Machine-learning estimates for materials that may not exist (not simulated directly)

We ran ML-DFT-r2SCAN on a (211)-oriented Mg4TiZn5 surface [P4/mmm, tetragonal] and found that its directionally averaged tensile surface stress is 1.34 N/m.
We ran ML-r2SCAN+U on a (101)-oriented MgAl2CrNi7P2O17 surface [P-1, triclinic] and found that its directionally averaged tensile surface stress is 0.16 N/m.
We ran ML-DFT-r2SCAN on a (100)-oriented W4C5 surface [I4/mmm, tetragonal] and found that its directionally averaged tensile surface stress is 2.71 N/m.
We ran ML-DFT-r2SCAN on the (101) surface of Sc3Au5 [Cmcm] and found that its directionally averaged tensile surface stress is 1.04 N/m.
We ran ML-r2SCAN+rVV10 on a (101)-oriented LaV2 surface [Cmce, orthorhombic] and found that its directionally averaged tensile surface stress is 1.15 N/m.
When a (101)-oriented SnIn surface [P4/mmm, tetragonal] is calculated with ML-DFT-r2SCAN, the directionally averaged tensile surface stress is 0.62 N/m.
We ran ML-DFT-r2SCAN on a (110)-oriented CaVO3 surface [Pm-3m, cubic] and found that its directionally averaged tensile surface stress is 0.30 N/m.
When a (0001)-oriented La3Mg2Ag2 surface [P6mm, hexagonal] is calculated with ML-DFT-r2SCAN, the directionally averaged tensile surface stress is 0.43 N/m.
When a (121)-oriented Sr3VO4 surface [P2/c, monoclinic] is calculated with ML-r2SCAN+U, the directionally averaged tensile surface stress is 1.55 N/m.
When a (10-17)-oriented Sn5Pt2Sb surface [R-3m, rhombohedral] is calculated with ML-DFT-r2SCAN, the directionally averaged tensile surface stress is 0.69 N/m.
When a (110)-oriented Ga2TeS2 surface [I4_1md, tetragonal] is calculated with ML-r2SCAN+rVV10, the directionally averaged tensile surface stress is -0.13 N/m.
When a (0001)-oriented Ca2NCl surface [R-3m, rhombohedral] is calculated with ML-DFT-r2SCAN, the directionally averaged tensile surface stress is 0.13 N/m.
We ran ML-DFT-r2SCAN on the (11-20) surface of PuBr3 [P63/m] and found that its directionally averaged tensile surface stress is 0.61 N/m.
When the (001) surface of LiHf2H6 [Immm] is calculated with ML-DFT-r2SCAN, the directionally averaged tensile surface stress is 0.61 N/m.
When a (11-21)-oriented Ti6Si2S surface [P-62m, hexagonal] is calculated with ML-DFT-r2SCAN, the directionally averaged tensile surface stress is 1.48 N/m.
We ran ML-DFT-r2SCAN on a (10-11)-oriented Mg3VO4 surface [R-3m, rhombohedral] and found that its directionally averaged tensile surface stress is 0.97 N/m.
When a (100)-oriented Zn2Ge3O8 surface [C2/m, monoclinic] is calculated with ML-DFT-r2SCAN, the directionally averaged tensile surface stress is -1.95 N/m.
When a (001)-oriented Li3Ra2NbN4 surface [C2/c, monoclinic] is calculated with ML-DFT-r2SCAN, the directionally averaged tensile surface stress is 0.45 N/m.
We ran ML-DFT-r2SCAN on a (0001)-oriented CuGeO3 surface [R-3, rhombohedral] and found that its directionally averaged tensile surface stress is -0.25 N/m.
We ran ML-r2SCAN+rVV10 on a (211)-oriented Sr6Bi3O2 surface [I4/mmm, tetragonal] and found that its directionally averaged tensile surface stress is 0.29 N/m.
We ran ML-DFT-r2SCAN on a (011)-oriented AgPtAlO4 surface [Imma, orthorhombic] and found that its directionally averaged tensile surface stress is 0.46 N/m.
We ran ML-r2SCAN+rVV10 on a (10-1)-oriented Bi2InTe4Cl surface [C2/m, monoclinic] and found that its directionally averaged tensile surface stress is 0.28 N/m.
When a (102)-oriented CuInMg2 surface [P4/mmm, tetragonal] is calculated with ML-DFT-r2SCAN, the directionally averaged tensile surface stress is 1.59 N/m.
When the (210) surface of Cu2CdSiSe4 [Pmn21] is calculated with ML-DFT-r2SCAN, the directionally averaged tensile surface stress is 0.04 N/m.